La₂ScTaO₇ (space group Imma, no. 74) by ML-HSE06 → electronic permittivity 4.25
a-Al₂O₃/crystalline Ag₃Ti interface by ML-r2SCAN (remark: a learned potential made the glass) → unrelaxed work of separation 1.86 J/m²
Fm-3m TiN(100) on R-3m SrCeN2(10-14) by ML-r2SCAN+rVV10 (remark: this method failed a lab check) → work of separation 1.43 J/m²
Fe₂MgC (space group P6₃/mmc, no. 194), Mg–Fe exchange defect, charge: 0 by ML-r2SCAN → energy to exchange two nearby atoms 1.70 eV